Surrogate-model predictions for materials that may not exist (not calculations):

ML-r²SCAN run on Cu3Zr electrode on a-HfO2 (remark: a learned potential made the glass; this method failed a lab check) finished: eWF = 3.7 eV
ML-r²SCAN+rVV10 run on Ca(001)/KBr(110) interface (remark: this method failed a lab check) finished: work of separation = 0.3 J m⁻²
ML-r²SCAN with HSE06 band edges run on NiCaO2 (No. 156), oxygen self-interstitial (remark: further charges may be stable) finished: charge-state transition level (+/0) referenced to the VBM = 0.6 eV
ML-HSE06 with spin–orbit coupling run on junction between Al0.4375In0.5625P and Ga0.75In0.25P, pseudomorphic on GaAs(001) (remark: this method failed a lab check) finished: conduction band step from In0.5625Al0.4375P to In0.25Ga0.75P = 0.0 eV
ML-r²SCAN+rVV10 with HSE06 band edges run on P3221 SiO2(10-10) on C2/c SrAl4O7(100) finished: valence band step from SrAl4O7 to SiO2 = -1.4 eV
ML-r²SCAN+U+rVV10 run on Rb7Mn2I11 (No. 146) finished: heat of formation = -1.4 eV/atom
ML-r²SCAN+D3 run on GaGeSe glass (atomic ratio Ga:Ge:Se = 8:54:38) (remark: a learned potential made the glass) finished: predicted bandgap without tail states = 1.4 eV
ML-r²SCAN+rVV10 run on single-layer α-In2Se3 (octahedral In down)/In(101) interface finished: unrelaxed interfacial cleavage energy = 0.5 J m⁻²
ML-r²SCAN run on Li6Eu2Tl3F22 (No. 225) finished: shear modulus G = 26 GPa
ML-r²SCAN run on AmSc2Cr9O18 (No. 166), temperature: 300 finished: r2SCAN-BTE orientationally averaged lattice thermal conductivity at 300 K in the isotopically pure limit = 9 W/mK
ML-r²SCAN+U run on ZnNiO3 (C2/c), at 300 K finished: lattice contribution to thermal conductivity in the isotopically pure limit = 13 W/mK
ML-r²SCAN+rVV10 run on V3Bi9Sb3IrRh4 (No. 174) finished: predicted E_g = 0.0 eV
ML-r²SCAN+rVV10 run on C10H10Br8N2Ge (No. 2) finished: electron band mass = 3 m₀
an ML model of the study of adsorption in HSE06+D4 (starting from r²SCAN's structures) run on MnPt3O6(021) slab (No. 65) finished: HSE06-D4 adsorption energy of H2O = -1.4 eV
ML-r²SCAN+rVV10 run on P4/nmm LaOF(001) on P42/mnm GeO2(100) (remark: this method failed a lab check) finished: work of separation = 1.4 J m⁻²
ML-r²SCAN+rVV10 run on Si–Y–Ca–O–N glass (25.8 at.% Si, 7.7 at.% Y, 3.3 at.% Ca, 56.2 at.% O and 6.9 at.% N) (remark: a learned potential made the glass) finished: ρ = 3.2 g/cm^3
ML-r²SCAN run on Y10ZnIr8Pt (No. 11) finished: plasma energy = 3.2 eV
ML-r²SCAN+rVV10 run on Sn24.7Zr6.4Sc2.7O66.2 glass (remark: a learned potential made the glass) finished: per-atom formation energy = -2.2 eV/atom
ML-r²SCAN run on Ag2HgF6 (No. 58) finished: heat of formation = -1.3 eV/atom
ML-r²SCAN run on ZnMgPt2O6(010) slab (No. 65) finished: surface energy = 1.5 J m⁻²
ML-r²SCAN+rVV10 run on CdBeTeSe (P3m1) finished: shear modulus G = 24 GPa
ML-r²SCAN+rVV10 run on Sr4AgN (No. 63) finished: predicted E_g = 0.0 eV
ML-r²SCAN+rVV10 run on Sn21Si6.2W3In2.6O67.2 glass (remark: a learned potential made the glass) finished: Young's modulus E = 99 GPa
ML-r²SCAN+rVV10 with HSE06 band edges run on Ag3AsS4(010) covered by CuGaO2(01-12) finished: valence band step from Ag3AsS4 to CuGaO2 = 0.3 eV
ML-RPBE run on CaCu4O9(111) slab (No. 13) finished: adsorption energy of OH calculated with the RPBE functional = 1.0 eV
ML-r²SCAN+rVV10 run on Li2S(111)/GeSb2Te4(0001) interface (remark: this method failed a lab check) finished: work of separation = 0.3 J m⁻²
ML-r²SCAN+rVV10 run on CuAu(101)/WSi2(110) interface (remark: this method failed a lab check) finished: work of separation = 2.8 J m⁻²
ML-HSE06 run on LaNbO4 (No. 15) (remark: without LO-TO splitting) finished: highest-frequency Γ mode without LO–TO splitting = 822 cm^-1
ML-r²SCAN run on ordered Ta2W0.5Mo2.5 (No. 123), neutral vacancy on the molybdenum sublattice, Mo-rich finished: formation energy E_f = 3.5 eV
ML-r²SCAN+rVV10 run on BaTe2PbS2O10 (No. 88) finished: shear modulus G = 24 GPa
ML-r²SCAN with hybrid band edges run on amorphous Sc0.9Ta0.1O1.37N0.15 on GaN (remark: a learned potential made the glass; this method failed a lab check) finished: ΔE_c (Sc0.9Ta0.1O1.37N0.15 minus GaN) = 1.5 eV
ML-r²SCAN run on body-centered cubic V, single germanium impurity atom finished: solution enthalpy referenced to the pure solute element = -1.3 eV